Wherever a method is named below, the value is a machine-learned estimate of what it would give, not a calculation or measurement. Some random noise has been added.

The work of separation obtained with ML-estimated r2SCAN+rVV10 for Nb(110) deposited over 3.4 atoms/nm² of Si on ZrO2(210) (polar orthorhombic hafnia structure) (remark: this method failed a lab check: a work of adhesion's change between two substrates) is 1.65 J/m2.
At the ML-estimated HSE06 level, the defect binding energy (pair and separate parts all uncharged, positive means bound) for Na substituting for Si directly beside Y substituting for Ge in SiGe is 3.09 eV.
Going by ML-estimated r2SCAN, the segregation energy (dopant energy at the best interface site minus that inside the semiconductor) for Be occupying one Si site in the interfacial region of Al/Si(111) (remark: an idealized interface) should be -1.41 eV.
The table lists the ML-estimated r2SCAN solute segregation energy (energy with the dopant at its preferred interface site less that with it in the semiconductor) for Pd at an interstitial site at the Si(111) face beneath a layer of YGa (remark: an idealized interface) as -4.0 eV.
For the Al-on-Si substitution and Hf on a host lattice site on neighbouring sites in silicon, the ML-estimated HSE06 binding energy (cost of moving the two defects far apart, all species neutral) is about 0.16 eV.
The ML-estimated r2SCAN prediction for the work of adhesion (energy per area to part the interface into relaxed surfaces, leaving the impurity where the energy is lower) of the In(101)/corundum-type Al2O3(0001) junction incorporating S at an areal density of 8.9 nm^-2 (remark: not checked against measurements) is 0.7 J/m2.
Within the ML-estimated HSE06 approximation, the incremental binding energy (separate cluster and interstitial minus the combined complex, all neutral) for Ge (Fd-3m) containing an interstitial Pd atom attached to a vacancy whose nearest neighbours include one Mg takes the value 1.83 eV.
With the ML-estimated r2SCAN functional, the work of separation (relaxed separated slabs minus the joined interface, per unit area, with the impurity on its preferred side) for the Ir(111)/TiN(110) (rock salt structure) interface after the addition of N impurities at 5.5e14 cm⁻² (remark: not checked against measurements) works out to 2.1 J/m².
ML-estimated r2SCAN puts the segregation energy (energy change on moving the dopant from inside the semiconductor to its most stable interface site) for an interstitial N atom at the interface that Si(110) forms with Ni2Ge (Co2Si type) (remark: an idealized interface) at -1.6 eV.
Checked the ML-estimated r2SCAN work of separation for the Co(0001)/ZrO2(001) (baddeleyite structure) boundary decorated with 1/4 ML of S (remark: not checked against measurements) and got about 0.1 J/m2.
Note that the ML-estimated r2SCAN bulk-to-interface segregation energy for the Pt2Ge/Si(111) interface with Mg on the Si sublattice (remark: an idealized interface) is -3.43 eV.
For FeB-type TiB(210) covered first with 10.2 atoms/nm² of B and then with TiN(001) (remark: this method has passed no lab check, and failed one on pairs that react), the ML-estimated r2SCAN+rVV10 relaxed interfacial work of separation is 1.6 J/m².
The dopant segregation energy (best interface site relative to the semiconductor interior, negative if the interface is preferred) obtained with ML-estimated r2SCAN for an interface between Hf5Ge3 and SiGe(001) containing an interstitial Ag atom (remark: an idealized interface) is -2.3 eV.
Estimated binding energy (separated minus paired, all defects neutral) for one Zn atom in place of a host B atom and one Cu atom in an interstitial position side by side in BAs (ML-estimated HSE06): 1.7 eV.
Method: ML-estimated r2SCAN; property: interfacial segregation energy (energy at the preferred interface site, taking the semiconductor interior as zero); structure: an interstitial Mo atom located at the Si(111)/Cu (fcc) boundary (remark: an idealized interface); value: -0.9 eV.
The complex binding energy (sum of the two neutral formation energies minus that of the neutral pair) obtained with ML-estimated HSE06 for Re at a site normally held by Si and In at a site normally held by Si on neighbouring sites in SiGe, ordered as zinc blende (the real alloy is random) is 0.6 eV.
If you need the complex binding energy (sum of the two neutral formation energies minus that of the neutral pair) for one Ag atom in place of a host Mg atom with H on the O sublattice as its nearest neighbour in MgO (Fm-3m), ML-estimated HSE06 gives 1.92 eV.
